Estimates from a network trained on simulations for materials that may not exist.

## As₂PtSi₃ [No. 1], C incorporated on the As sublattice (C(As)), Δμ at the growth limit of lowest defect ΔHf
ML-r2SCAN with HSE06 band edges results
remark: further charges may be stable
formation energy with Fermi level in mid gap: 2.09 eV

## Al₁₄Mg₃O₂₄ [No. 8], Ni incorporated on the Al sublattice (Ni(Al)), Δμ at the growth limit of lowest defect ΔHf
ML-r2SCAN with HSE06 band edges results
remark: further charges may be stable
formation energy with Fermi level in mid gap: 0.16 eV